compound & symmetry & theory & vibrational free energy (600 K) [meV/atom] \\
\hline
AgCrS$_3$Sn & Cmcm, #63 & ML-r²SCAN & -154 \\
KYbSiS4 & P21 & ML-r²SCAN & -137 \\
HKO$_3$Si & P42$_1$2, #90 & ML-r²SCAN & 13 \\
O$_6$SrTe$_2$ & Cmcm, #63 & ML-r²SCAN & -63 \\
BeSbAs & P41212 & ML-r²SCAN+rVV10 & -116 \\
barium orthothiosilicate & P2$_1$/m, #11 & ML-r²SCAN+rVV10 & -144 \\
Ca$_2$LiSi & P2$_1$/m, #11 & ML-r²SCAN & -131 \\
Ba$_2$O$_{13}$Si$_6$ & C2/m, #12 & ML-r²SCAN+U & -8 \\